Estimates, from a fitted model

Columns: ML-estimated formation enthalpy [eV/atom]; ML-estimated linear expansion coefficient [10⁻⁶/K]; ML-estimated melting temperature [kelvins]; ML-estimated volume per atom [Å³ per atom]
CsTlP2O6: -2.26 22 894 17.94
Bi2Br3Cl3: -0.87 28 528 30.3
Sm2Pt2O5: -2.36 9 2013 13.33
Ag4SO2: -0.38 16 909 16.46
Ni2LaAl: -0.47 12 1359 18.07
PtF2: -1.22 9 1049 13.64
MgCuGe (space group F-43m, No. 216): -0.19 17 1098 16.76
CsIBr2: -1.17 50 566 39.3
Mn2Se7: -0.43 18 905 23.7
LiHfSi2O6 (space group C2/c, No. 15): -3.27 5.1 1820 11.59
Ti3Sn7: -0.32 15 1291 21.2
LaTl11: -0.11 26 694 28.5
MgFe4O7: -1.94 9 1753 10.47
HfSe: -1.28 9 2428 19.07
NiAl3: -0.41 14 1269 14.56
TbVSe4: -1.22 12 1376 24.3